MnFeH2SeO6 [P21] was studied in ML-r2SCAN+U, where its electron band mass equals 21.5 m_0.

Within ML-r2SCANh, Sr3V2H2O9 [P3] is found to have a high-frequency dielectric constant ε∞ of 3.12.

Within ML-r2SCAN+rVV10, monolayer WS2 contacted by ZrSiSe is found to have an unrelaxed separation energy per unit area of 0.30 J/m^2.

Yb(GeH3OMo)2(HGeO2)3 [C2] was studied in ML-r2SCAN, where its hole effective mass mp* equals 4.2 m_0.

Ca4Bi8Se9 [Pm] was studied in ML-r2SCAN+rVV10, quasi-harmonic to first order, where its average linear CTE at 300 K (r2SCAN) equals 13.9 ppm/°C.

Within ML-r2SCAN+D4, Li2HgCdTe2 [P2_1] is found to have a shear modulus of elasticity of 11.3 GPa.

Within ML-r2SCAN+rVV10, a tetragonal In(101)/cubic CoS2(100) stack (remark: this method failed a lab check) is found to have a work of separation per unit area of 0.85 J/m^2.

Within ML-r2SCAN+rVV10, monolayer ZrSe3 contacted by Co(0001) is found to have an unrelaxed separation energy per unit area of 1.86 J/m^2.

a-Sc11As29Sb22Se38 (at.%) was studied in ML-HSE06 (remark: a learned potential made the glass), where its estimated electronic band gap ignoring tail states equals 1.85 eV.

Mg6Fe5Zn [Cmmm] was studied in ML-r2SCAN, where its plasma energy ħω_p equals 3.68 eV.

Li5Sn3 [R-3m] was studied in ML-r2SCAN, where its shear modulus of elasticity equals 23.0 GPa.

orthorhombic ZnCl2(010) with a tetragonal NbP(101) overlayer was studied in ML-r2SCAN+rVV10 with HSE06 band edges (remark: this method failed a lab check), where its n-type barrier height equals 1.62 eV.